Approximate values from a learned model for real and hypothetical materials (not first-principles results).

We ran an ML model of a dielectric-dependent hybrid with spin–orbit coupling on a β-Al$_{0.75}$In$_{0.5}$Ga$_{0.75}$O$_3$/β-Ga$_2$O$_3$ heterostructure, strained to β-Al$_{0.75}$Ga$_{1.25}$O$_3$ (001) (remark: this method failed a lab check) and found that its E$_v$(β-Al$_{0.75}$In$_{0.5}$Ga$_{0.75}$O$_3$) - E$_v$(β-Ga$_2$O$_3$) is 0.19 eV. We ran ML-r2SCAN with hybrid band edges on the interface between a-Ge$_{0.8}$B$_{0.2}$O$_{1.9}$ and 4H-SiC (remark: a learned potential made the glass; this method failed a lab check) and found that its conduction-band offset ΔE$_c$ (barrier for electrons) is 0.54 eV. When Si diffusing interstitially in Ca$_{12}$Si$_3$O$_{16}$(OH)$_4$ (C2) (ion charge: 2, path: the easiest) is calculated with ML-r2SCAN on a learned potential's paths, the migration energy is 1.64 eV. We ran ML-r2SCAN with HSE06 band edges on a cerium-on-silver antisite in AgCeO(PO$_{4}$) (C2/c) (remark: further charges may be stable) and found that its (+/0) level relative to the valence band maximum is 2.37 eV. When Hf$_{12}$Sn$_3$PdO$_{32}$(021) surface (C2) is calculated with ML-DFT (r2SCAN), the surface energy per unit area is 1.50 J/m^2. When BaCrOsGa$_2$ (I$\bar{4}$m2) is calculated with ML-DFT (r2SCAN), the shear modulus of elasticity is 30.9 GPa. We ran ML-DFT (r2SCAN) on the Sr/a-SiO$_2$ interface (remark: a learned potential made the glass; this method failed a lab check) and found that its effective work function of the metal on the dielectric is 2.86 eV. When Nb$_2$CoZn$_3$ (P6$_3$/mmc) is calculated with ML-DFT (r2SCAN), the K$_0$ is 162 GPa. When Fe$_{0.59}$B$_{0.24}$La$_{0.17}$ amorphous alloy is calculated with ML-DFT (r2SCAN) (remark: a learned potential made the glass; the modulus is about 15% above a fully relaxed glass's), the Young's modulus (Y) is 91 GPa. When the (100) surface of NbNiGe (P21/m) is calculated with an ML model of the study of adsorption in HSE06+D4 (starting from r2SCAN's structures), the adsorption energy ΔE_H calculated with HSE06+D4 is -0.89 eV. We ran an ML model of a learned potential on a-Si$_{0.85}$Ta$_{0.1}$Y$_{0.05}$O$_{2.02}$ and found that its density is 2.80 g/cm3. When RaCaMg$_4$As$_4$ (P$\bar{1}$) is calculated with ML-DFT (r2SCAN), the static dielectric constant ε$_0$ is 17.1. When In(110) grown on MgPd(111) is calculated with ML-r2SCAN+rVV10 (remark: this method failed a lab check), the interface separation energy is 2.34 J/m^2. When VFeAl$_3$(010) surface (Cmcm) is calculated with an ML model of the study of adsorption in HSE06 (starting from r2SCAN's structures), the energy of sulfur adsorption with the Heyd–Scuseria–Ernzerhof (HSE06) functional is -1.84 eV. When YAlO$_3$(110) on B(10$\bar{1}$1) is calculated with ML-r2SCAN+rVV10 with HSE06 band edges, the E$_v$(YAlO$_3$) - E$_v$(B) is -4.27 eV. When a-Te$_{0.41}$Cu$_{0.31}$Sn$_{0.28}$ is calculated with ML-r2SCAN+rVV10 (remark: a learned potential made the glass), the Young's modulus (Y) is 33.3 GPa. We ran ML-DFT (r2SCAN) on a dilute solid solution of magnesium in Ni (Fm$\bar{3}$m) and found that its solution energy referenced to the solute's elemental chemical potential is -0.01 eV. We ran ML-DFT (r2SCAN) on Ba$_3$PON$_3$ (P$\bar{1}$) and found that its average linear thermal expansion coefficient at room temperature is 13.1 ppm/K. When Te$_\text{i}$ in CaAl$_2$Te$_4$ (P4/nbm) (in the growth that favours it most) is calculated with ML-r2SCAN+rVV10 with HSE06 band edges (remark: further charges may be stable), the energy of defect formation with the Fermi level at the gap centre is 1.39 eV. We ran ML-r2SCAN+rVV10 on a dilute solid solution of niobium in Sb (R$\bar{3}$m) and found that its solution energy referenced to the solute's elemental chemical potential is 1.64 eV. We ran ML-DFT (r2SCAN) on TiIrZnGa (F-43m) and found that its direction-averaged phonon thermal conductivity of the isotopically pure crystal at room temperature from the Boltzmann transport equation with r2SCAN is 3.8 W/m-K. We ran ML-r2SCAN with HSE06's shift on a-Se$_{0.89}$Hf$_{0.11}$ (remark: a learned potential made the glass; this method failed a lab check) and found that its predicted Tauc band gap is 1.45 eV. We ran ML-hybrid DFT (HSE06) on BaInF6 (No. 166) and found that its predicted energy band gap is 0.00 eV. When NiNF3 (P-1) is calculated with ML-r2SCAN+U+rVV10, the CBM effective mass is 28 m0.